Estimated by a model fitted to DFT

{"compound": "P42/mnm MoO2(100) on C2/m In2Si2O7(010)", "method": "ML-r2SCAN+rVV10", "remark": "this method failed a lab check: work of separation", "work of interfacial separation [J m⁻²]": 0.6}
{"compound": "P63/mmc Ti(0001) on Fd-3m ZrMo2(110)", "method": "ML-r2SCAN+rVV10", "work of interfacial separation [J m⁻²]": 4.7}
{"compound": "Ca(111) on Ga2O3(100) (β-gallia structure)", "method": "ML-r2SCAN+rVV10", "remark": "this method failed a lab check: a work of adhesion's change between two substrates", "work of separation (WoS) [J m⁻²]": 1.3}
{"compound": "HfTe2(0001) with a PtGe2(110) overlayer", "method": "ML-r2SCAN+rVV10", "work of interfacial separation [J m⁻²]": 0.4}
{"compound": "P6/mmm YCo5(10-10) on Pmn21 Cu2MgSiSe4(010)", "method": "ML-r2SCAN+rVV10", "remark": "this method failed a lab check: work of separation", "work of interfacial separation [J m⁻²]": 1.5}
{"compound": "AgCl(100) with a CuAl(001) overlayer", "method": "ML-r2SCAN+rVV10", "remark": "this method failed a lab check: work of separation", "work of interfacial separation [J m⁻²]": 1.5}
{"compound": "α-W(110) with a CuAu3(100) overlayer", "method": "ML-r2SCAN+rVV10", "work of interfacial separation [J m⁻²]": 4.1}
{"compound": "P-6m2 LiPd(10-10) on Fm-3m TiN(100)", "method": "ML-r2SCAN+rVV10", "work of interfacial separation [J m⁻²]": 2}
{"compound": "Pm-3m TiTc(111) on P-31c Ti6O(0001)", "method": "ML-r2SCAN+rVV10", "work of interfacial separation [J m⁻²]": 5.1}
{"compound": "hexagonal BN(0001) with an AuZn(111) overlayer", "method": "ML-r2SCAN+rVV10", "remark": "this method failed a lab check: work of separation", "work of interfacial separation [J m⁻²]": 0.5}
{"compound": "Fddd TiSi2(010) on R-3 In6WO12(0001)", "method": "ML-r2SCAN+rVV10", "remark": "this method failed a lab check: work of separation", "work of interfacial separation [J m⁻²]": 1.5}
{"compound": "TaRu(110) with a ScAl3(100) overlayer", "method": "ML-r2SCAN+rVV10", "work of interfacial separation [J m⁻²]": 3.9}
{"compound": "MnIr(101) with an Au(110) overlayer", "method": "ML-r2SCAN+rVV10", "work of interfacial separation [J m⁻²]": 3}
{"compound": "cubic CsPbBr3(100) with a LaCuO3(01-12) overlayer", "method": "ML-r2SCAN+rVV10", "remark": "this method failed a lab check: work of separation", "work of interfacial separation [J m⁻²]": 0.8}
{"compound": "HfMo2(110) with a TaSb2(20-1) overlayer", "method": "ML-r2SCAN+rVV10", "work of interfacial separation [J m⁻²]": 3.1}
{"compound": "Na2S(111) with a Co2FeAl(111) overlayer", "method": "ML-r2SCAN+rVV10", "remark": "this method failed a lab check: work of separation", "work of interfacial separation [J m⁻²]": 0.8}
{"compound": "Ir(111) on Mg-ended KMgF3(001) (cubic perovskite structure)", "method": "ML-r2SCAN+rVV10", "remark": "this method failed a lab check: a work of adhesion's change between two substrates", "work of separation (WoS) [J m⁻²]": 0.6}
{"compound": "SrCN2(11-20) with a fcc Co(111) overlayer", "method": "ML-r2SCAN+rVV10", "remark": "this method failed a lab check: work of separation", "work of interfacial separation [J m⁻²]": 0.6}
{"compound": "Pb2ZrTiO6(100) [perovskite (110)] with an InP(110) overlayer", "method": "ML-r2SCAN+rVV10", "work of interfacial separation [J m⁻²]": 1}
{"compound": "SnO2(100) with a RhSi(110) overlayer", "method": "ML-r2SCAN+rVV10", "remark": "this method failed a lab check: work of separation", "work of interfacial separation [J m⁻²]": 2.4}
{"compound": "Cmcm NiB(111) on I41/amd YVO4(110)", "method": "ML-r2SCAN+rVV10", "remark": "this method failed a lab check: work of separation", "work of interfacial separation [J m⁻²]": 0.9}
{"compound": "AlGaN2(010) [wurtzite (10-10)] with a NiSb(10-10) overlayer", "method": "ML-r2SCAN+rVV10", "remark": "this method failed a lab check: work of separation", "work of interfacial separation [J m⁻²]": 1.2}
{"compound": "hexagonal MoS2(0001) with an InAs(111)A overlayer", "method": "ML-r2SCAN+rVV10", "work of interfacial separation [J m⁻²]": 0.3}
{"compound": "P42/mnm IrO2(101) on Im-3m Ta(111)", "method": "ML-r2SCAN+rVV10", "work of interfacial separation [J m⁻²]": 5.8}
{"compound": "Hf5Te4(110) with a FeCo(110) overlayer", "method": "ML-r2SCAN+rVV10", "work of interfacial separation [J m⁻²]": 2.3}
{"compound": "Tc(0001) with a TaN(11-20) (P-6m2) overlayer", "method": "ML-r2SCAN+rVV10", "work of interfacial separation [J m⁻²]": 4.4}
{"compound": "TaO2(100) with a Li(100) overlayer", "method": "ML-r2SCAN+rVV10", "work of interfacial separation [J m⁻²]": 1.3}
{"compound": "Pnma PtSi(011) on P6/mmm LaGa2(0001)", "method": "ML-r2SCAN+rVV10", "work of interfacial separation [J m⁻²]": 2.7}
{"compound": "Pm-3m TmAu(110) on Imm2 Cu2GeTe3(101)", "method": "ML-r2SCAN+rVV10", "work of interfacial separation [J m⁻²]": 1.8}
{"compound": "Mo(110) on PtSi(210) (MnP structure)", "method": "ML-r2SCAN+rVV10", "remark": "this method has passed no lab check, and failed one on pairs that react", "work of separation (WoS) [J m⁻²]": 3.6}
{"compound": "FePt(001) with a Ti3AlC2(0001) overlayer", "method": "ML-r2SCAN+rVV10", "work of interfacial separation [J m⁻²]": 4.8}
{"compound": "V(110) on MgTiO3(10−14) (ilmenite structure)", "method": "ML-r2SCAN+rVV10", "remark": "this method failed a lab check: a work of adhesion's change between two substrates", "work of separation (WoS) [J m⁻²]": 2.2}